Estimates from a network trained on simulations for materials that may not exist:

| crystal | symmetry | method | remark | result |
|---|---|---|---|---|
| Ga3ScO6 | C2/m | ML-r2SCAN | - | formation energy -2.49 eV/atom |
| Mo(110) on NbC(110) | - | ML-r2SCAN+rVV10 | this method failed a lab check | work of separation (WoS) 5.06 J m-2 |